Surrogate-model predictions for known or invented materials (not simulated directly):

Compound & Symmetry & Case & Functional & Remark & Result \\
\hline
Ca2OBr2 & Ibam & (010) surface & ML-r2SCAN meta-GGA & - & specific surface energy 0.29 J/m^2 \\
melt-quenched amorphous SiAlBOx (Si:Al:B = 77:16:7) & - & - & ML-r2SCAN+rVV10 & a learned potential made the glass & Young's modulus 68 GPa \\